Neural-network predictions for known or invented materials

* Sr4PbTe5 (space group I4/m): ML-r2SCAN+rVV10 E_coh 4.07 eV/atom
* TiBa2K2Te4 (space group P42/mcm, No. 132): ML-r2SCAN+rVV10 E_coh 3.79 eV/atom
* PdLu2 (space group P63/mmc, No. 194): ML-r²SCAN E_coh 4.84 eV/atom
* YAlN2 (space group Pna21): ML-r²SCAN E_coh 5.90 eV/atom
* In4CuPd (space group P4/mmm, No. 123): ML-r²SCAN E_coh 3.21 eV/atom
* Mo4TiTb5 (space group P4/mmm, No. 123): ML-r²SCAN E_coh 4.70 eV/atom
* Zn2LuCa (space group P4/mmm, No. 123): ML-r²SCAN E_coh 2.65 eV/atom
* VYAcLaSe6 (space group R3, No. 146): ML-r²SCAN E_coh 5.01 eV/atom
* AgYRb2Br2Cl4 (space group C2/m, No. 12): ML-r2SCAN+rVV10 E_coh 3.78 eV/atom
* UPaLi2N4 (space group I-4m2, No. 119): ML-r²SCAN E_coh 5.81 eV/atom
* YLi3N2 (space group Ia-3, No. 206): ML-r²SCAN E_coh 4.00 eV/atom
* PtTiHf2N (space group P4/mmm, No. 123): ML-r²SCAN E_coh 6.90 eV/atom
* IrAg3Ga3Zn3Mg4 (space group I-4m2, No. 119): ML-r²SCAN E_coh 2.71 eV/atom
* Co2Cr2SrGe3 (space group P4mm, No. 99): ML-r²SCAN E_coh 3.92 eV/atom
* Y2Si (space group P-3m1, No. 164): ML-r²SCAN E_coh 4.86 eV/atom
* Au2CuHf2 (space group I4/mmm, No. 139): ML-r²SCAN E_coh 5.14 eV/atom
* Sn2AlSr2 (space group C2/m, No. 12): ML-r²SCAN E_coh 3.31 eV/atom
* Hf3In4Si7Ag2Ir12 (space group P63/mmc, No. 194): ML-r²SCAN E_coh 6.13 eV/atom
* WYCu6Te8 (space group P-4m2, No. 115): ML-r2SCAN+rVV10 E_coh 3.87 eV/atom
* Hf3ZrTa12Sn2 (space group R-3m): ML-r²SCAN E_coh 7.08 eV/atom
* Sn2TaO6 (space group P-31c): ML-r2SCAN+rVV10 E_coh 5.81 eV/atom
* In2CoO4 (space group Fd-3m, No. 227): ML-r²SCAN E_coh 4.57 eV/atom
* InSb2Se (space group R3m, No. 160): ML-r2SCAN+rVV10 E_coh 2.98 eV/atom
* C14H14N2Cu2O5 (space group Pc): ML-r2SCAN+rVV10 E_coh 4.98 eV/atom